Estimated by a model fitted to DFT

ML-r2SCAN+rVV10 run on Cmcm ScGe(010) on Im-3m Mo(110) finished: W_sep = 3.1 J/m^2
ML-r2SCAN+rVV10 run on P63/mmc PtSn(10-10) on P21/c XeF4(10-2) (remark: this method failed a lab check: work of separation) finished: W_sep = 3.6 J/m^2
ML-r2SCAN+rVV10 run on tetragonal BaNb4O6(001) on a cubic Cu3TaTe4(100) substrate (remark: this method failed a lab check: work of separation) finished: W_sep = 1 J/m^2
ML-r2SCAN+rVV10 run on cubic PdAs2(111) on a hexagonal Li3P(0001) substrate (remark: this method failed a lab check: work of separation) finished: W_sep = 1.6 J/m^2
ML-r2SCAN+rVV10 run on P4/mbm Nb3B2(111) on Pm-3m SrMg(110) finished: W_sep = 2.5 J/m^2
ML-r2SCAN+rVV10 run on tetragonal ZnF2(110) on a tetragonal Ba2ZnN2(101) substrate finished: W_sep = 0.7 J/m^2
ML-r2SCAN+rVV10 run on cubic LiZn(100) on an orthorhombic KNbO3(010) substrate (remark: this method failed a lab check: work of separation) finished: W_sep = 1 J/m^2
ML-r2SCAN+rVV10 run on cubic PtSn2(110) on a cubic BeSe(110) substrate (remark: this method failed a lab check: work of separation) finished: W_sep = 0.3 J/m^2
ML-r2SCAN+rVV10 run on interface between Sr(111) and LaScO3(100) (remark: this method failed a lab check: a work of adhesion's change between two substrates) finished: W_sep = 0.8 J/m^2
ML-r2SCAN+rVV10 run on trigonal Mg4Ta2O9(0001) on a cubic Na2Te(111) substrate finished: W_sep = 1.3 J/m^2
ML-r2SCAN+rVV10 run on tetragonal WSi2(101) on a hexagonal Tl(10-10) substrate finished: W_sep = 1.4 J/m^2
ML-r2SCAN+rVV10 run on tetragonal Sn(110) on a cubic CsAu(110) substrate (remark: this method failed a lab check: work of separation) finished: W_sep = 0.7 J/m^2
ML-r2SCAN+rVV10 run on orthorhombic Fe3C(010) on a tetragonal ZnF2(100) substrate (remark: this method failed a lab check: work of separation) finished: W_sep = 1.7 J/m^2
ML-r2SCAN+rVV10 run on cubic Ac(100) on a hexagonal Dy(10-10) substrate finished: W_sep = 1.6 J/m^2
ML-r2SCAN+rVV10 run on interface between Cd(0001) and C49-type TiSi2(111) (remark: this method has passed no lab check, and failed one on pairs that react) finished: W_sep = 1.2 J/m^2
ML-r2SCAN+rVV10 run on tetragonal Pt2Si(100) on a cubic InTe(111) substrate finished: W_sep = 2 J/m^2
ML-r2SCAN+rVV10 run on F-43m ScNiSb(110) on P42/mnm MgF2(110) finished: W_sep = 0.5 J/m^2
ML-r2SCAN+rVV10 run on Pm-3m Ba3SnO(100) on P63/mmc Be(0001) finished: W_sep = 1.8 J/m^2
ML-r2SCAN+rVV10 run on cubic NdZn(100) on a tetragonal TiGa3(001) substrate finished: W_sep = 3 J/m^2
ML-r2SCAN+rVV10 run on rhombohedral Bi4Se3(0001) on an orthorhombic BiGaO3(010) substrate (remark: this method failed a lab check: work of separation) finished: W_sep = 0.3 J/m^2
ML-r2SCAN+rVV10 run on trigonal NiTe2(0001) on an orthorhombic Nb3B4(001) substrate finished: W_sep = 2.6 J/m^2
ML-r2SCAN+rVV10 run on Ni(111) on HfN(001) (rock salt structure) (remark: this method has passed no lab check, and failed one on pairs that react) finished: W_sep = 3.7 J/m^2
ML-r2SCAN+rVV10 run on monoclinic Cu6Sn5(100) on an orthorhombic Al2TiO5(010) substrate (remark: this method failed a lab check: work of separation) finished: W_sep = 0.6 J/m^2
ML-r2SCAN+rVV10 run on P63/mmc Os(10-10) on Fm-3m Mg2Ge(110) (remark: this method failed a lab check: work of separation) finished: W_sep = 3.3 J/m^2